{"formula": "Pd3AgGe", "sg": "C2/m", "xc": "ML-r²SCAN", "predicted E_g [eV]": 0.00}
{"formula": "KGd7V8S28O2", "sg": "P-1", "xc": "ML-HSE", "electronic contribution to the dielectric constant": 6.02}
{"formula": "junction between GaP1−xSbx (x = 0.875) and In0.6875Al0.125Ga0.1875As, (001) orientation, at the in-plane lattice constant of In0.75Al0.25As", "xc": "ML-HSE06 with spin–orbit coupling", "remark": "this method failed a lab check", "CBO (In0.6875Al0.125Ga0.1875As − GaP0.125Sb0.875) [eV]": -0.71}
{"formula": "SrGaS3", "sg": "P-1", "xc": "ML-r2SCAN+rVV10", "remark": "without LO-TO splitting", "highest-frequency Γ mode without LO–TO splitting [1/cm]": 441}
{"formula": "orthorhombic IrSi(101)/fcc Cu(111) stack", "xc": "ML-r2SCAN+rVV10", "remark": "this method failed a lab check", "interface separation energy [J/m²]": 3.27}
{"formula": "SiCO4", "sg": "I-4", "xc": "ML-r²SCAN", "bulk elastic modulus [GPa]": 45.9}
{"formula": "amorphous aluminum barium oxynitride (Al0.61Ba0.39O0.949N0.237)", "xc": "ML-r2SCAN with HSE06's shift", "remark": "a learned potential made the glass; this method failed a lab check", "predicted optical band gap (Tauc) [eV]": 3.88}
{"formula": "SrCN2", "sg": "R-3m", "xc": "ML-r²SCAN", "electronic contribution to the dielectric constant": 2.98}
{"formula": "Li18PrAg6Sn5Hg", "sg": "Cm", "xc": "ML-r²SCAN", "modulus of rigidity (G) [GPa]": 24.9}
{"formula": "LiScMo2O8", "sg": "P-1", "xc": "ML-r²SCAN", "electron effective mass m* [m_0]": 5.7}
{"formula": "NaLiAu4", "sg": "F-43m", "xc": "ML-r²SCAN", "predicted E_g [eV]": 0.00}
{"formula": "KCd2O3", "sg": "P63", "case": "300 K", "xc": "ML-r²SCAN", "isotopically pure lattice thermal conductivity [W/mK]": 1.73}
{"formula": "tetragonal NdOBr(001)/tetragonal PrSF(001) stack", "xc": "ML-r2SCAN+rVV10", "remark": "this method failed a lab check", "interface separation energy [J/m²]": 0.58}
{"formula": "Li4Si3Ge6O20", "sg": "P1", "xc": "ML-r2SCAN+U", "predicted E_g [eV]": 4.35}
{"formula": "Rb2Ti2O5", "sg": "Cmce", "xc": "ML-HSE06+D3", "predicted E_g [eV]": 5.52}
{"formula": "Y2NiCrO6", "sg": "P21/c", "xc": "ML-r2SCAN+U", "bulk elastic modulus [GPa]": 192}
{"formula": "amorphous Hf57Al43 oxynitride with 62% N", "xc": "ML-r2SCAN+rVV10", "remark": "a learned potential made the glass", "elastic modulus [GPa]": 173}
{"formula": "AlN", "sg": "P42/mnm", "case": "silicon dopant on an aluminum site (Si(Al))", "xc": "ML-r2SCAN with HSE06 band edges", "remark": "further charges may be stable", "trap level E_t − E_v (0/+) [eV]": 5.06}
{"formula": "junction between InxAl1−xAs (x = 0.875) and AlAs1−xSbx (x = 0.8125), (110) orientation, at the in-plane lattice constant of InAs", "xc": "ML-HSE06 with spin–orbit coupling", "remark": "this method failed a lab check", "CBO (AlAs0.1875Sb0.8125 − In0.875Al0.125As) [eV]": 1.21}
{"formula": "boron in aluminum at 650 K", "xc": "ML-r²SCAN", "Gibbs free energy of grain boundary segregation [eV]": -0.80}
{"formula": "junction between InxAl1−xAs (x = 0.875) and Zn0.0625Cd0.5625Mg0.375Se, (001) orientation, at the in-plane lattice constant of GaAs", "xc": "ML-HSE06 with spin–orbit coupling", "remark": "this method failed a lab check", "CBO (Zn0.0625Cd0.5625Mg0.375Se − In0.875Al0.125As) [eV]": 0.24}
{"formula": "Y2TiRu4Ge3", "sg": "P-4m2", "xc": "ML-r²SCAN", "predicted E_g [eV]": 0.00}
{"formula": "palladium in cobalt at 400 K", "xc": "ML-r²SCAN", "Gibbs free energy of grain boundary segregation [eV]": -0.32}
{"formula": "GeTi8S16", "sg": "P-3m1", "xc": "ML-r2SCAN+rVV10", "plasma frequency [eV]": 2.06}
{"formula": "Ba2LaSbO6", "sg": "P21/c", "case": "(10-1) face, from the bulk band edges", "xc": "ML-r²SCAN", "ionization potential (IP) [eV]": 5.59}
{"formula": "a-La0.64Sc0.29Si0.07O1.53", "xc": "an ML model of a learned potential", "density [g/cm³]": 5.32}
{"formula": "Cu10H24CdCl2B4Se2", "sg": "P-1", "xc": "ML-r2SCAN and r2SCAN+rVV10", "static ε_r": 6.6}
{"formula": "In", "sg": "I4/mmm", "case": "Hf at infinite dilution", "xc": "ML-r²SCAN", "enthalpy of solution from the pure element [eV]": 0.12}
{"formula": "DyLuS4", "sg": "P63mc", "xc": "ML-r²SCAN", "static ε_r": 13.0}
{"formula": "fcc Pd(111) deposited on trigonal Ge2Sb2Te5(0001)", "xc": "ML-r2SCAN+rVV10 with HSE06 band edges", "remark": "this method failed a lab check", "electron Schottky barrier [eV]": 0.18}
{"formula": "CsTl2YF6", "sg": "Pmm2", "case": "300 K", "xc": "ML-r²SCAN", "isotopically pure lattice thermal conductivity [W/mK]": 0.56}
{"formula": "LaMg2TaN4", "sg": "Pmn21", "case": "N vacancy, in the growth that favours it most", "xc": "ML-r2SCAN with HSE06 band edges", "remark": "further charges may be stable", "ΔH_f (E_F = E_VBM + E_g/2) [eV]": 0.91}